- SCu4Ag (space group F-43m), (331) surface: ML-GGA-PBEsol surface energy 1.12 J/m2
- (110) ordered LiMg0.25Zn0.75N surface (space group P-43m, cubic): ML-r²SCAN surface energy 1.28 J/m2
- amorphous Al-La-Hf-O (cation ratio Al:La:Hf = 69:20:11): ML-r2SCAN+rVV10 (remark: a learned potential made the glass) Young's modulus 123 GPa
- (110) Ru2CaP2 surface (space group I4/mmm, tetragonal): ML-r²SCAN work function 3.80 eV
- (001) MgCa4Ba3 surface (space group P4/mmm, tetragonal): ML-r²SCAN adsorption energy of OH by r2SCAN -2.37 eV
- IGaBr4 (space group Pnma, orthorhombic): ML-r2SCAN+rVV10 mean electron mass 3.9 m_e
- SnAl4Sb2S (space group I-42m, tetragonal): ML-HSE06+D3 estimated band gap 1.15 eV
- AgPd3Ge (space group P4/nmm, tetragonal): ML-r²SCAN estimated band gap 0.00 eV
- Pt3Ni on amorphous SiO2: ML-r²SCAN (remark: a learned potential made the glass) unrelaxed work of separation 0.53 J/m²
- LuCs2O2S7 (space group C2, monoclinic): ML-r2SCAN+rVV10 energy of formation -1.35 eV/atom
- Al3Mg6Pt (space group P2_1/c, monoclinic): ML-r²SCAN estimated band gap 0.00 eV
- TaPt2 on InAs(001): ML-r²SCAN interface energy 1.10 J/m²
- amorphous Si67C20N9H4 at 2.191 g/cm³: ML-r²SCAN (remark: a learned potential made the glass) static dielectric constant 14.4
- amorphous Si50Zr28Al17Ti5 oxide: ML-r2SCAN+rVV10 (remark: a learned potential made the glass) formation energy -3.18 eV/atom
- YB12(100)/cubic ZnS(110) stack: ML-r2SCAN+rVV10 (remark: this method failed a lab check) work of separation 1.20 J/m²
- B solute in Ti at 700 K: ML-r²SCAN free energy of segregation to grain boundaries -0.36 eV